Compound; Symmetry; System; Theory; Remark; Result
Au₂GaS₂ScSe₂; P1̄, #2; -; ML-r2SCAN+rVV10; -; predicted bandgap 1.19 eV
Fe₂Pt₅Sc₅Zr; I4mm, #107; -; ML-DFT (r2SCAN); -; predicted bandgap 0.00 eV
CaP(101̄0) (P6̄2m)/CuGaS₂(110) (I4̄2d) heterostructure; -; -; ML-r2SCAN+rVV10 with HSE06 band edges; -; valence-band edge of CaP above that of CuGaS₂ 0.72 eV
R-3c LaAlO3(10-14) on I4/mmm Ba2SnO4(001); -; -; ML-r2SCAN+rVV10; this method failed a lab check; work of interfacial separation 0.66 J/m2
Ir₄NiTi₅; P4/mmm, #123; -; ML-DFT (r2SCAN); -; shear modulus G 79 GPa
CaTe₄Zn₃; Amm2, #38; (001) facet; ML-r2SCAN+rVV10; -; specific surface energy 0.38 J/m2
NbSbTl; P4/nmm, #129; (100) facet; an ML model of the study of adsorption in HSE06 (starting from r2SCAN's structures); -; hybrid-DFT (HSE06) adsorption energy for *H -0.61 eV
Fe3Al2Si4; Cmcm; (001) surface; ML-DFT (r2SCAN); -; electron work function 4.29 eV
interface between Ir₃Al and a-SiO₂; -; -; ML-DFT (r2SCAN); "a learned potential made the glass; this method failed a lab check"; effective metal work function 4.62 eV
Bi3(SeO6)(BO3); P-1; -; ML-DFT (r2SCAN); without LO-TO splitting; highest-frequency Γ mode without LO–TO splitting 1287 cm⁻¹
a-Zr₀.₉Mg₀.₁O₂ on a MoTe₂ monolayer substrate; -; -; ML-r2SCAN with hybrid band edges; "a learned potential made the glass; this method failed a lab check"; conduction-band edge of Zr₀.₉Mg₀.₁O₂ above that of MoTe₂ 1.47 eV
Al₃As₅BiCd; P1, #1; (232) facet; ML-DFT (r2SCAN); -; specific surface energy 0.57 J/m2